Estimates from a network trained on simulations for possibly hypothetical materials

ML-r2SCAN+rVV10 run on CuPbBaS3 (Cmcm, orthorhombic) finished: Poisson ratio (ν) = 0.320